Estimated by a model fitted to DFT

| crystal | functional | remark | W_sep [J/m²] |
|---|---|---|---|
| Mg(0001)/CuAl(11-2) | surrogate r²SCAN+rVV10 | - | 1.83 |
| P4/mbm Hf3Ge2(110) on Fm-3m PtIn2(110) | surrogate r²SCAN+rVV10 | - | 2.83 |
| VNi3(101)/Hf5Te4(100) | surrogate r²SCAN+rVV10 | - | 2.07 |
| SmRh(110)/NbAs(101) | surrogate r²SCAN+rVV10 | - | 2.84 |
| YH2(110)/Hf3AlN(021) | surrogate r²SCAN+rVV10 | - | 1.99 |
| TbZn(110)/Ni3Se2(01-12) | surrogate r²SCAN+rVV10 | - | 2.63 |
| ZnTe(111)A/Mg4Nb2O9(0001) | surrogate r²SCAN+rVV10 | - | 0.58 |
| YCuS2(001)/Ge(111) | surrogate r²SCAN+rVV10 | - | 0.9 |
| LaRu2(111)/WTe2(001) | surrogate r²SCAN+rVV10 | - | 1.4 |
| P42/mnm MnF2(101) on Fddd RuGa2(010) | surrogate r²SCAN+rVV10 | - | 0.79 |
| I4/mcm Ta2B(211) on I4/mcm Mo2B(211) | surrogate r²SCAN+rVV10 | - | 5.6 |
| Pm-3m SmRh(110) on Fm-3m Fe3Al(110) | surrogate r²SCAN+rVV10 | - | 3.12 |
| R-3m Al4C3(0001) on Fm-3m NaBr(100) | surrogate r²SCAN+rVV10 | - | 0.33 |
| Ac(111)/Pd4S(110) | surrogate r²SCAN+rVV10 | - | 3.81 |
| YPd3(111)/CoSi2(111) | surrogate r²SCAN+rVV10 | - | 3.11 |
| Lu2WO6(100)/CuCl(100) | surrogate r²SCAN+rVV10 | - | 1.03 |
| TbZn(110)/ScNbO4(010) | surrogate r²SCAN+rVV10 | this method failed a lab check: work of separation | 1.64 |
| bcc W(100)/NdSF(001) | surrogate r²SCAN+rVV10 | this method failed a lab check: work of separation | 2.24 |
| TaB2(10-11)/Ni3N(10-11) | surrogate r²SCAN+rVV10 | - | 4.41 |
| WSi2(101)/HfRu(111) | surrogate r²SCAN+rVV10 | - | 4.47 |
| CoSi(100)/TmN(100) | surrogate r²SCAN+rVV10 | this method failed a lab check: work of separation | 1.99 |
| PtTe2(0001)/NiB(010) | surrogate r²SCAN+rVV10 | - | 1.14 |
| N-terminated ε-Fe2N-type Ta2N(11−21)/Ce(001) interface | surrogate r²SCAN+rVV10 | this method has passed no lab check, and failed one on pairs that react | 2.88 |
| NaCl(110)/Y2MoO6(010) | surrogate r²SCAN+rVV10 | - | 0.68 |
| SnS2(0001)/cubic GaN(111)B | surrogate r²SCAN+rVV10 | - | 0.55 |
| Ta4N5(001)/β-W(100) | surrogate r²SCAN+rVV10 | - | 4.78 |
| PrMg2(100)/GaSb(100) | surrogate r²SCAN+rVV10 | this method failed a lab check: work of separation | 2.35 |
| fcc Co(100)/MoC(10-10) | surrogate r²SCAN+rVV10 | - | 5.11 |
| ZrRu(100)/Sc5Si3(10-10) | surrogate r²SCAN+rVV10 | - | 4.66 |
| Pm-3m PrCd(100) on Pa-3 RuS2(100) | surrogate r²SCAN+rVV10 | this method failed a lab check: work of separation | 3.55 |
| Sb2S3(100)/SnTe(110) | surrogate r²SCAN+rVV10 | - | 0.28 |
| P4/mmm TiAlN2(001) [rock salt (100)] on I-4 ZnAl2Te4(100) | surrogate r²SCAN+rVV10 | this method failed a lab check: work of separation | 0.67 |